Surrogate-model predictions

Q: What does ML-predicted HSE06 give for N on O's site next to Nb on In's site in bixbyite In2O3 [Ia-3] (remark: shallow levels aren't counted)?
A: The transition level above valence band (+5/+3) is 0.67 eV.

Q: What does estimated HSE06 give for N on O's site next to N on O's site in litharge-type SnO (remark: shallow levels aren't counted)?
A: The -1/-2 ionization level above the VBM is 0.41 eV.

Task: estimate the ML-estimated HSE06 result for Ca on Si's site next to a vacancy of C in 4H-SiC (remark: shallow levels aren't counted).
Answer: ε(+2/+1) referenced to the valence band edge 0.16 eV

Task: estimate the estimated HSE06 result for C on Zn's site next to Nb on Zn's site in zinc-blende ZnSe (remark: shallow levels aren't counted).
Answer: location of ε(0/-1) above the valence band edge 1.85 eV

Task: estimate the ML-HSE06 result for an extra Na atom between lattice sites adjacent to substitutional Mg on the Al site in α-Al2O3 (remark: shallow levels aren't counted).
Answer: transition level above valence band (+2/+1) 0.01 eV

Task: estimate the ML-HSE06 result for substitutional Ti on the In site as a nearest neighbour of the O_P substitutional defect in zinc-blende InP (remark: shallow levels aren't counted).
Answer: ε(+1/0) referenced to the valence band edge 0.95 eV

Q: What does ML-HSE06 give for Ca on Al's site next to interstitial O in wurtzite AlN [P63mc] (remark: shallow levels aren't counted)?
A: The transition level above valence band (0/-1) is 1.39 eV.

Task: estimate the surrogate HSE06 result for Zr at a Ge site paired with a H interstitial in zinc-blende SiGe [F-43m] (an ordered alloy) (remark: shallow levels aren't counted).
Answer: E(+1/-1) − E_VBM 0.48 eV

Task: estimate the ML-estimated HSE06 result for interstitial Ni beside Ag on the Mo site in 2H-MoS2 [P63/mmc] (remark: shallow levels aren't counted).
Answer: position of the +1/0 level above the VBM 0.08 eV

Task: estimate the ML-HSE06 result for Al on Zr's site next to interstitial Mn in Hf0.5Zr0.5O2 in hafnia's polar orthorhombic form, with Hf and Zr in alternate (001) planes (remark: shallow levels aren't counted).
Answer: ε(+4/+3) referenced to the valence band edge 0.91 eV

Q: What does surrogate HSE06 give for the 1NN complex of interstitial Li with the F_i defect in fluorite CeO2 (remark: shallow levels aren't counted)?
A: The transition level above valence band (+1/0) is 0.88 eV.

Task: estimate the surrogate HSE06 result for a single Re atom replacing Hf next to one Ba atom in place of a host Hf atom in monoclinic HfO2 (remark: shallow levels aren't counted).
Answer: thermodynamic -1/-2 level above the valence band 4.22 eV

Task: estimate the surrogate HSE06 result for gallium on the silicon site paired with zirconium substituting for silicon in ZrSiO4 [I41/amd] (remark: shallow levels aren't counted).
Answer: location of ε(+1/0) above the valence band edge 0.5 eV

Task: estimate the ML-predicted HSE06 result for Mg on the Si sublattice directly beside C at a site normally held by N in β-Si3N4 [P63/m] (remark: shallow levels aren't counted).
Answer: +1/0 ionization level above the VBM 1.23 eV

Q: What does surrogate HSE06 give for a fluorine atom at an interstitial site beside a N_B substitution in hexagonal BN (remark: shallow levels aren't counted)?
A: The (+1/0) level measured from the valence band maximum is 2.12 eV.

Q: What does ML-estimated HSE06 give for As on O's site next to Mg on Si's site in low quartz (SiO2) (remark: shallow levels aren't counted)?
A: The thermodynamic charge transition level (+1/0) from the valence band is 3.52 eV.

Q: What does estimated HSE06 give for a complex of a Li_Ge substitution and a Na atom occupying a Ge site in quartz-type GeO2 (remark: shallow levels aren't counted)?
A: The ε(-1/-2) referenced to the valence band edge is 2.68 eV.

Task: estimate the surrogate HSE06 result for Be at an interstitial site and Ag on the Ga sublattice on neighbouring sites in wurtzite GaN [P63mc] (remark: shallow levels aren't counted).
Answer: +1/0 charge-state transition energy above the VBM 0.63 eV

Task: estimate the estimated HSE06 result for the Be_Ga-Ni_Ga complex in zinc-blende GaAs [F-43m] (remark: shallow levels aren't counted).
Answer: ε(-1/-2) referenced to the valence band edge 0.46 eV

Task: estimate the ML-estimated HSE06 result for B on Mg's site next to P on Mg's site in B1 MgO (remark: shallow levels aren't counted).
Answer: transition level above valence band (+4/+2) 2.36 eV

Q: What does ML-estimated HSE06 give for Ta substituting for Zn paired with a Co_i interstitial in wurtzite ZnO (remark: shallow levels aren't counted)?
A: The energy of the +2/+1 transition above the valence band top is 2.31 eV.

Task: estimate the estimated HSE06 result for a Sb atom occupying a Zr site paired with W at a Zr site in monoclinic ZrO2 (remark: shallow levels aren't counted).
Answer: ε(+2/+1) above the valence band maximum 3.34 eV

Q: What does ML-HSE06 give for Mg replacing a La atom beside a Ge_La substitution in hexagonal La2O3 (remark: shallow levels aren't counted)?
A: The 0/-2 charge-state transition energy above the VBM is 3.52 eV.

Task: estimate the estimated HSE06 result for Au at a site normally held by C with the Ge_C substitutional defect as its nearest neighbour in C [Fd-3m] (remark: shallow levels aren't counted).
Answer: (+1/0) level measured from the valence band maximum 1.08 eV

Task: estimate the surrogate HSE06 result for the Zn_Ga substitutional defect with K substituting for Ga as its nearest neighbour in β-Ga2O3 (remark: shallow levels aren't counted).
Answer: transition level above valence band (+1/0) 0.78 eV

Task: estimate the ML-predicted HSE06 result for Mg on W's site next to Sr on W's site in 2H-WSe2 (remark: shallow levels aren't counted).
Answer: -2/-3 level, VBM-referenced 1.3 eV

Q: What does ML-predicted HSE06 give for the nearest-neighbour configuration of the N_Si substitutional defect and an interstitial Be atom in diamond cubic Si [Fd-3m] (remark: shallow levels aren't counted)?
A: The +1/-1 level relative to the VBM is 1.02 eV.

Task: estimate the estimated HSE06 result for a Si_O substitution paired with a Cu atom at an interstitial site in rutile SnO2 [P42/mnm] (remark: shallow levels aren't counted).
Answer: +7/+5 charge-state transition energy above the VBM 0.58 eV

Task: estimate the ML-estimated HSE06 result for Zr on Si's site next to a vacancy of Si in Si2N2O [Cmc21] (remark: shallow levels aren't counted).
Answer: ε(-1/-2) above the valence band maximum 2.99 eV